A fitted model's guesses for known or invented materials (not simulated directly):

We ran ML-r2SCAN with HSE06 band edges on antisite Ag on the Ca sublattice in AgCa2AlO4 (silver calcium aluminum oxide) (space group No. 121) (remark: further charges may be stable) and found that its transition level ε(0/-1) measured from the VBM is 1.5 eV.
We ran ML-r2SCAN on a vacant S site in tungsten(IV) sulfide (space group No. 194) (remark: further charges may be stable) and found that its transition level ε(0/-1) measured from the VBM is 1.2 eV.
When BaCa3Ti2O8 (space group P21/m) is calculated with ML-r2SCAN+U, the ε∞ is 3.5.
We ran ML-r2SCAN on intermetallic HfZn5Al4 (space group No. 123) and found that its ħω_p is 6.0 eV.
When intermetallic CrCu (space group No. 107) is calculated with ML-r2SCAN, the estimated band gap Eg is 0.0 eV.
We ran ML-r2SCAN on ZnBe7O8 (zinc beryllium oxide) (space group No. 5) and found that its ε∞ is 3.1.
We ran ML-r2SCAN+rVV10 with HSE06 band edges on a film of CuPd(110) on α-cristobalite-type SiO2(111) and found that its n-type SBH is 5.0 eV.
When the Ta2N(10-10) [P-31m]/ZrO2(100) [Pca2_1] contact is calculated with ML-r2SCAN+rVV10 with HSE06 band edges (remark: this method failed a lab check), the n-type SBH is 1.3 eV.
When interstitial Bi in intermetallic BaCa2Bi2 (space group No. 164) is calculated with ML-r2SCAN+rVV10 with HSE06 band edges (remark: further charges may be stable), the transition level ε(0/-1) measured from the VBM is 1.0 eV.
We ran ML-r2SCAN on a neutral Se vacancy in NaCa2AlAs2Se (space group P2/m) (Se-rich) and found that its formation energy is 5.1 eV.
We ran ML-HSE06 on a Co dopant on a vanadium site in lanthanum orthovanadate (space group No. 141) (remark: further charges may be stable) and found that its transition level ε(0/-1) measured from the VBM is 1.8 eV.
We ran ML-r2SCAN on W2B2O9 (space group No. 14) and found that its modulus of rigidity (G) is 45 GPa.